Surrogate-model predictions

hexagonal La2O3, 1NN complex of Zr substituting for La with Ca at a site normally held by La / surrogate HSE06 (remark: shallow levels aren't counted) / transition level above valence band (0/-2): 4.87 eV
Al2O3, interstitial Bi atom carrying total charge +3, corundum / ML-estimated HSE06 / activation energy for migration: 3.04 eV